Estimates for ideal, clean interfaces

{"formula": "SrSn₂As₂(0001) on top of InAs(110)", "xc": "ML-r²SCAN+rVV10", "remark": "this method failed a lab check: work of separation", "W_sep [J m⁻²]": 0.38}
{"formula": "NiAl(110) on top of SrBi₂Ta₂O₉(110)", "xc": "ML-r²SCAN+rVV10", "remark": "this method failed a lab check: work of separation", "W_sep [J m⁻²]": 1.04}
{"formula": "AuZn(110) on top of RbI(110)", "xc": "ML-r²SCAN+rVV10", "remark": "this method failed a lab check: work of separation", "W_sep [J m⁻²]": 0.41}
{"formula": "PtTe(0001) on top of AuZn(111)", "xc": "ML-r²SCAN+rVV10", "W_sep [J m⁻²]": 1.09}
{"formula": "PtGe₂(010) on top of Ca₃WO₆(001)", "xc": "ML-r²SCAN+rVV10", "remark": "this method failed a lab check: work of separation", "W_sep [J m⁻²]": 1.37}
{"formula": "R-3m NaHoS2(10-14) on F-43m ZnSe(110)", "xc": "ML-r²SCAN+rVV10", "W_sep [J m⁻²]": 0.54}
{"formula": "Zr(101̄1) on top of Sn(100)", "xc": "ML-r²SCAN+rVV10", "W_sep [J m⁻²]": 3.08}
{"formula": "Pm-3m RuAl(100) on Pbam Ti9Se2(010)", "xc": "ML-r²SCAN+rVV10", "W_sep [J m⁻²]": 4.81}